Surrogate-model predictions

Within ML-predicted r2SCAN+rVV10, a copper (100)/aluminum antimonide (110) stack (remark: this method failed a lab check: work of separation) is found to have a work of separation per unit area of 1.83 J/m². an AlGaAs2 (100) [zincblende (110)]/perovskite calcium stannate (001) stack was studied in ML-predicted r2SCAN+rVV10, where its work of separation per unit area equals 1.99 J/m². Within ML-predicted r2SCAN+rVV10, a ZrGeTe4 (010)/Ge4As2Te7 (0001) stack is found to have a work of separation per unit area of 0.21 J/m². a tantalum phosphide (101)/LiPb (10-11) stack was studied in ML-predicted r2SCAN+rVV10, where its work of separation per unit area equals 1.86 J/m². Within ML-predicted r2SCAN+rVV10, a Co2FeAl (111)/tellurium dioxide (110) stack (remark: this method failed a lab check: work of separation) is found to have a work of separation per unit area of 2.66 J/m². a nickel disilicide (111)/dirhodium phosphide (111) stack was studied in ML-predicted r2SCAN+rVV10, where its work of separation per unit area equals 3.08 J/m². Na(110) on NiGe(011) (MnP structure) was studied in ML-predicted r2SCAN+rVV10 (remark: this method has passed no lab check, and failed one on pairs that react), where its interface separation energy equals 1.47 J/m². P-6m2 TaN(10-11) on Pnma GdScO3(100) was studied in ML-predicted r2SCAN+rVV10 (remark: this method failed a lab check: work of separation), where its work of separation per unit area equals 2.67 J/m². Within ML-predicted r2SCAN+rVV10, a vanadium dihydride (110)/Ba2BiSbO6 (11-20) stack (remark: this method failed a lab check: work of separation) is found to have a work of separation per unit area of 2.07 J/m². a CaMg2Sb2 (0001)/lanthanum copper oxyselenide (102) stack was studied in ML-predicted r2SCAN+rVV10, where its work of separation per unit area equals 0.86 J/m². Within ML-predicted r2SCAN+rVV10, a Ti6Ge5 (010)/silver (111) stack is found to have a work of separation per unit area of 2.1 J/m². Within ML-predicted r2SCAN+rVV10, a silicon ditelluride (10-10)/tantalum triselenide (10-1) stack is found to have a work of separation per unit area of 0.21 J/m². Within ML-predicted r2SCAN+rVV10, a dititanium carbide (100)/rubidium calcium fluoride (100) stack (remark: this method failed a lab check: work of separation) is found to have a work of separation per unit area of 1.37 J/m². an AlTi4N3 (0001)/Ti3Ge (110) stack was studied in ML-predicted r2SCAN+rVV10, where its work of separation per unit area equals 4.03 J/m². Pm-3m ScF3(110) on C2/c ZrMo2O8(001) was studied in ML-predicted r2SCAN+rVV10, where its work of separation per unit area equals 0.93 J/m². a TmIn3 (110)/barium hydride iodide (001) stack was studied in ML-predicted r2SCAN+rVV10 (remark: this method failed a lab check: work of separation), where its work of separation per unit area equals 0.42 J/m².